# Output of a DFT surrogate for real and hypothetical materials

ML-r2SCAN run on amorphous Al0.47Si0.37Y0.16O1.064N0.414 (remark: a learned potential made the glass) finished: form. energy = -2.58 eV/atom
ML-r2SCAN run on amorphous 84.4SiO2-11.6Y2O3-4B2O3 (mol%) (remark: a learned potential made the glass) finished: static dielectric constant ε_0 = 6.08
ML-r2SCAN+U run on CoNi2O4 in Fd-3m, No. 227 finished: plasma energy = 2.09 eV
ML-HSE06 + SOC run on In0.3125Al0.1875Ga0.5N/AlxGa1−xN (x = 0.25) heterojunction, strained to GaN (0001) (remark: this method failed a lab check) finished: band offset CBM(Al0.25Ga0.75N) − CBM(In0.3125Al0.1875Ga0.5N) = 0.91 eV